Estimates from a network trained on simulations for known or invented materials.

junction between GaP0.1875As0.8125 and gallium arsenide, strained to InP (001) by ML-HSE06+SOC (remark: this method failed a lab check) => conduction-band edge of the second layer above that of the first layer -0.09 eV
junction between zinc selenide and Ge0.25Si0.75, strained to In0.1875Al0.1875Ga0.625As (110) by ML-HSE06+SOC (remark: this method failed a lab check) => conduction-band edge of the second layer above that of the first layer -0.26 eV
In0.0625Al0.9375As/GaP0.1875Sb0.8125 on InP(001) by ML-HSE06+SOC (remark: this method failed a lab check) => conduction-band edge of the second layer above that of the first layer 0.17 eV
junction between In0.25Ga0.75As0.1875Sb0.8125 and Ga0.5In0.5Sb, strained to CdSe0.375Te0.625 (110) by ML-HSE06+SOC (remark: this method failed a lab check) => conduction-band edge of the second layer above that of the first layer 0.31 eV